Rough figures, taken from calculations and perturbed at random

formula, symmetry, system, functional, remark, result
wurtzite BeO, P63mc, B on Be's site next to F on O's site, approximate HSE06, B_Be–F_O can rearrange into a lower defect, -1/-2 ionization level above the VBM 7.57 eV
sphalerite (ZnS), -, Ag_Zn substitution, approximate HSE06, -, 0/-1 ionization level above the VBM 0.78 eV